{"compound": "melt-quenched amorphous (Ta₂O₅)₀.₅₈₃(Bi₂O₃)₀.₁₅₇(TiO₂)₀.₂₆₁", "method": "ML-r2SCAN+rVV10", "remark": "a learned potential made the glass", "Young's modulus [GPa]": 86}